{"formula": "RaMn(SeO4)2", "sg": "R-3", "xc": "ML-HSE06", "electronic permittivity": 2.97}
{"formula": "RuCo2Ca2", "sg": "C2/c", "xc": "ML-r2SCAN", "shear modulus [GPa]": 28.2}
{"formula": "Mg3YN3", "sg": "R-3", "xc": "ML-HSE06", "predicted band gap [eV]": 3.22}
{"formula": "MgTa2O6(100) deposited on ZnTe(100)", "xc": "ML-r2SCAN+rVV10 with HSE06 band edges", "valence offset (film less substrate) [eV]": -3.81}